Machine-learning estimates, not calculations

According to ML-estimated HSE06, a nearest-neighbor pair of a K_i interstitial and a Ba_Al substitution in alpha-Al2O3 [R-3c] has a stabilization energy of the pair in Ba_Al(+1) + K_i(+1) → Ba_Al–K_i(+2) of 0.28 eV.
At the ML-predicted HSE06 level, Y substituting for Si next to Ga substituting for Si in β-Si3N4 [P63/m] shows a complex binding energy, Ga_Si(-1) + Y_Si(0) → Ga_Si–Y_Si(-1) of 0.2 eV.
At the ML-HSE06 level, the Be_C-Na_i complex in 4H-SiC shows a binding energy (positive if they attract) (Fermi level at the conduction band's bottom) of 1.58 eV.
At the surrogate HSE06 level, a complex of P substituting for Al and Si in place of one N atom in 2H-AlN shows a defect-pair binding energy for P_Al(-2) + Si_N(-1) → P_Al–Si_N(-3) of 0.71 eV.
At the ML-predicted HSE06 level, Sb on Ge's site next to interstitial Li in diamond-cubic Ge shows a pair binding energy for a Fermi level at the conduction band's bottom of -0.08 eV.
At the surrogate HSE06 level, a nearest-neighbor pair of an extra, interstitial iron atom and a Sn_Hf substitution in monoclinic HfO2 [P21/c] shows a binding energy associated with Sn_Hf(0) + Fe_i(+2) → Sn_Hf–Fe_i(+2) of 0.23 eV.
At the estimated HSE06 level, the F_O-N_i pair in alpha-quartz SiO2 [P3221] shows a complex binding energy, F_O(+1) + N_i(+2) → F_O–N_i(+3) of -1.54 eV.
According to surrogate HSE06, a nearest-neighbor pair of zinc in place of one titanium atom and tungsten on the titanium site in anatase TiO2 has a binding energy associated with W_Ti(+2) + Zn_Ti(-2) → W_Ti–Zn_Ti(0) of 0.61 eV.
At the ML-predicted HSE06 level, a complex of Ba replacing a Zr atom and F in place of one O atom in monoclinic ZrO2 [P21/c] shows a binding energy of the pair in charge state +2 of 0.42 eV.
At the estimated HSE06 level, Ta occupying one In site directly beside the Si_In substitutional defect in CuAu-I ordered InGaAs2 [P-4m2] (an ordered alloy) shows a binding energy for E_F pinned at the conduction band's bottom of 0.01 eV.
According to ML-estimated HSE06, a nearest-neighbor pair of W in place of one In atom and Li replacing an In atom in bixbyite In2O3 [Ia-3] has a stabilization energy of the pair in Li_In(-2) + W_In(+3) → Li_In–W_In(+1) of 2.56 eV.
At the ML-predicted HSE06 level, the nearest-neighbour configuration of the Mg_B substitutional defect and Mo substituting for B in bulk hexagonal BN shows a binding energy evaluated at the valence band's top of 0.66 eV.
According to ML-HSE06, Hf on the C site beside a B_C substitution in cubic diamond (C) has a binding energy of the neutral pair of 1.99 eV.